Machine-learning estimates, not calculations

{"compound": "theta-aluminum oxide", "space_group": "C2/m", "system": "Hf–Na defect pair (Hf_Al–Na_Al)", "method": "ML-predicted DFT-HSE06", "binding energy for Fermi level at the valence band maximum (> 0 is attractive) [eV]": -0.1}
{"compound": "bixbyite In2O3", "space_group": "Ia-3", "system": "interstitial In next to interstitial vanadium (V, which isn't a vacancy)", "method": "estimated DFT-HSE06", "binding energy for Fermi level in the middle of the gap (> 0 is attractive) [eV]": -2.18}
{"compound": "silicon", "system": "Ag–Ge defect pair (Ag_Si–Ge_Si)", "method": "ML-DFT-HSE06", "binding energy for (Ag_Si–Ge_Si) (q = -1) formed from Ag_Si (q = -1) + Ge_Si (q = 0) (> 0 is attractive) [eV]": 0.11}
{"compound": "aluminum nitride", "system": "As–Cl defect pair (As_N–Cl_N)", "method": "ML-predicted DFT-HSE06", "binding energy for (As_N–Cl_N) (q = +2) formed from As_N (q = 0) + Cl_N (q = +2) (> 0 is attractive) [eV]": 0.06}
{"compound": "gallium(III) nitride", "system": "In–vacancy defect pair (In_Ga–V_Ga)", "method": "surrogate DFT-HSE06", "binding energy for (In_Ga–V_Ga) (q = -2) formed from In_Ga (q = 0) + V_Ga (q = -2) (> 0 is attractive) [eV]": 0.12}
{"compound": "monoclinic hafnia", "system": "Ti–W defect pair (Ti_Hf–W_Hf)", "method": "estimated DFT-HSE06", "binding energy for (Ti_Hf–W_Hf) (q = -2) formed from Ti_Hf (q = -1) + W_Hf (q = -1) (> 0 is attractive) [eV]": -0.13}
{"compound": "HfZrO4", "space_group": "Pc", "system": "interstitial Be next to interstitial H, an ordered alloy", "method": "ML-predicted DFT-HSE06", "binding energy for neutral defects (> 0 is attractive) [eV]": 1.8}
{"compound": "β-gallium(III) oxide", "system": "Ca–Re defect pair (Ca_Ga–Re_Ga)", "method": "surrogate DFT-HSE06", "binding energy for Fermi level at the conduction band minimum (> 0 is attractive) [eV]": 0.14}
{"compound": "zinc(II) oxide", "system": "Sc–vacancy defect pair (Sc_Zn–V_Zn)", "method": "ML-DFT-HSE06", "binding energy for (Sc_Zn–V_Zn) (q = +1) formed from Sc_Zn (q = +1) + V_Zn (q = 0) (> 0 is attractive) [eV]": 0.32}
{"compound": "c-boron nitride", "system": "Ga–Mg defect pair (Ga_B–Mg_B)", "method": "ML-DFT-HSE06", "binding energy for (Ga_B–Mg_B) (q = 0) formed from Ga_B (q = 0) + Mg_B (q = 0) (> 0 is attractive) [eV]": 0.15}
{"compound": "4H-silicon carbide", "space_group": "P63mc", "system": "Br–F defect pair (Br_C–F_C)", "method": "estimated DFT-HSE06", "binding energy for neutral defects (> 0 is attractive) [eV]": 1.93}
{"compound": "zinc-blende GaAs", "space_group": "F-43m", "system": "Cl on As's site next to interstitial Li", "method": "ML-DFT-HSE06", "binding energy for (Cl_As–Li_i) (q = +3) formed from Cl_As (q = +2) + Li_i (q = +1) (> 0 is attractive) [eV]": -0.62}